Machine-learning estimates, not calculations

Q: What does ML-predicted r2SCAN+rVV10 give for Im-3m Na(110) on R-3m Cs2O(0001) (remark: this method failed a lab check: work of separation)?
A: The work of interfacial separation is 0.16 J/m2.

Task: estimate the ML-predicted r2SCAN+rVV10 result for Ir₂P(100) [Fm3̄m]/Sr₂ZnN₂(001) [I4/mmm] (remark: this method failed a lab check: work of separation).
Answer: work of interfacial separation 2.86 J/m2

Q: What does ML-predicted r2SCAN+rVV10 give for Na₂PtO₂(011) [Immm]/KErS₂(101̄4) [R3̄m]?
A: The work of interfacial separation is 0.62 J/m2.

Task: estimate the ML-predicted r2SCAN+rVV10 result for P63/mmc Ti3SiC2(0001) on Fm-3m Rh(111).
Answer: work of interfacial separation 5.98 J/m2

Task: estimate the ML-predicted r2SCAN+rVV10 result for CoPt(101) [P4/mmm]/VB(010) [Cmcm].
Answer: work of interfacial separation 4.79 J/m2

Q: What does ML-predicted r2SCAN+rVV10 give for R-3m PtCoO2(0001) on P-6m2 MoP(10-10)?
A: The work of interfacial separation is 5.3 J/m2.

Q: What does ML-predicted r2SCAN+rVV10 give for Pt₂Si(101) [I4/mmm]/KHoS₂(0001) [R3̄m] (remark: this method failed a lab check: work of separation)?
A: The work of interfacial separation is 0.52 J/m2.

Q: What does ML-predicted r2SCAN+rVV10 give for PtSi(011) [Pnma]/Gd₂BiO₂(101) [I4/mmm]?
A: The work of interfacial separation is 1.53 J/m2.

Q: What does ML-predicted r2SCAN+rVV10 give for Nb₃Te(100) [Pm3̄n]/La₂Sn₂O₇(100) [Fd3̄m] (remark: this method failed a lab check: work of separation)?
A: The work of interfacial separation is 3.45 J/m2.

Task: estimate the ML-predicted r2SCAN+rVV10 result for Immm K2PtS2(011) on Cmce LaOS(201).
Answer: work of interfacial separation 0.55 J/m2

Task: estimate the ML-predicted r2SCAN+rVV10 result for MoSi₂(001) [I4/mmm]/ScAl₃(100) [Pm3̄m].
Answer: work of interfacial separation 2.69 J/m2

Q: What does ML-predicted r2SCAN+rVV10 give for ZrRu(110) [Pm3̄m]/ThNi₂(101̄1) [P6/mmm]?
A: The work of interfacial separation is 3.34 J/m2.

Q: What does ML-predicted r2SCAN+rVV10 give for Pd₇Se₄(110) [P2₁2₁2]/Rb₂Te(111) [Fm3̄m] (remark: this method failed a lab check: work of separation)?
A: The work of interfacial separation is 0.73 J/m2.

Task: estimate the ML-predicted r2SCAN+rVV10 result for BaMoO₃(100) [Pm3̄m]/Cu₂S(101) [P4₃2₁2] (remark: this method failed a lab check: work of separation).
Answer: work of interfacial separation 1.21 J/m2

Q: What does ML-predicted r2SCAN+rVV10 give for LiPb(112̄0) [R3̄m]/YRh₂(110) [Fd3̄m]?
A: The work of interfacial separation is 2.21 J/m2.

Task: estimate the ML-predicted r2SCAN+rVV10 result for BaNbO₃(100) [Pm3̄m]/La₄Ti₃O₁₂(0001) [R3̄] (remark: this method failed a lab check: work of separation).
Answer: work of interfacial separation 1.59 J/m2

Q: What does ML-predicted r2SCAN+rVV10 give for Pm-3m ZrRh3(100) on I-4 Ti3Ge(110)?
A: The work of interfacial separation is 4.72 J/m2.

Q: What does ML-predicted r2SCAN+rVV10 give for TiAl₃(112) [I4/mmm]/WO₃(001) [P4/nmm] (remark: this method failed a lab check: work of separation)?
A: The work of interfacial separation is 2.14 J/m2.

Q: What does ML-predicted r2SCAN+rVV10 give for NbSi₂(101̄0) [P6₂22]/Ba₃SnO(110) [Pm3̄m]?
A: The work of interfacial separation is 1.57 J/m2.

Task: estimate the ML-predicted r2SCAN+rVV10 result for Ba₂ZrO₄(001) [I4/mmm]/CuGaO₂(011̄2) [R3̄m].
Answer: work of interfacial separation 1.02 J/m2

Q: What does ML-predicted r2SCAN+rVV10 give for Li₃NbO₄(100) [I4̄3m]/SiSe₂(010) [Ibam]?
A: The work of interfacial separation is 0.28 J/m2.

Task: estimate the ML-predicted r2SCAN+rVV10 result for I4/mcm Mo5Si3(110) on Fm-3m MnS(100) (remark: this method failed a lab check: work of separation).
Answer: work of interfacial separation 1.7 J/m2

Q: What does ML-predicted r2SCAN+rVV10 give for P63/mmc Nb4AlC3(0001) on Fm-3m LaMg3(100)?
A: The work of interfacial separation is 2.41 J/m2.

Task: estimate the ML-predicted r2SCAN+rVV10 result for Ni₃Si(100) [Pm3̄m]/Al₂O₃(0001) [R3̄c] (remark: this method failed a lab check: work of separation).
Answer: work of interfacial separation 1.78 J/m2